Learned estimates of DFT results:

ML-r²SCAN+rVV10 with HSE06 band edges predicts that the NiAl(110)–ZnO(10$\bar{1}$0) interface has an n-type barrier height of -0.05 eV. ML-r²SCAN+rVV10 with HSE06 band edges gives Mg(0001) on LiTaO3(10−10) (lithium niobate structure) an n-type barrier height of 0.51 eV. ML-r²SCAN+rVV10 with HSE06 band edges gives the V(110)–MgTiO$_3$(0001) interface an n-type barrier height of 0.44 eV. ML-r²SCAN+rVV10 with HSE06 band edges predicts that the Li(110)–KCl(110) interface has an n-type barrier height of 1.05 eV. ML-r²SCAN+rVV10 with HSE06 band edges gives the Sn(100)–YF$_3$(001) interface an n-type barrier height of 4.36 eV. ML-r²SCAN+rVV10 with HSE06 band edges gives the Fe(110)–Sr-terminated SrZrO$_3$(010) interface an n-type barrier height of 1.41 eV. ML-r²SCAN+rVV10 with HSE06 band edges predicts that the Bi(0001)–YF$_3$(111) interface has an n-type barrier height of 4.25 eV. ML-r²SCAN+rVV10 with HSE06 band edges gives the Al(111)–baddeleyite-structured ZrO$_2$(111) interface an n-type barrier height of 0.95 eV. ML-r²SCAN+rVV10 with HSE06 band edges predicts that the Re(0001)–WO$_3$(010) interface has an n-type barrier height of -0.02 eV. ML-r²SCAN+rVV10 with HSE06 band edges predicts that the Ir(111)–MgF$_2$(110) interface has an n-type barrier height of 3.59 eV. ML-r²SCAN+rVV10 with HSE06 band edges predicts that the Tl(0001)–BiOCl(001) interface has an n-type barrier height of -0.22 eV. ML-r²SCAN+rVV10 with HSE06 band edges predicts that the V(110)–Si-terminated La$_2$SiO$_5$(010) interface has an n-type barrier height of 1.66 eV.